# Predictions of a model fitted to DFT for possibly hypothetical materials (not simulated directly)

ML-r2SCAN with HSE06 band edges predicts that interstitial Zn in PbZn3O4 (Pmn21) (in the growth that favours it most) (remark: further charges may be stable) has a formation energy for E_F in the middle of the band gap of 1.83 eV.
ML-r2SCAN with HSE06 band edges gives a Ti-on-Si substitution (TiSi) in monoclinic CdCu2SiTeSe3 (Cm) (in the growth limit that most favours this defect) (remark: further charges may be stable) a formation energy for E_F in the middle of the band gap of 0.80 eV.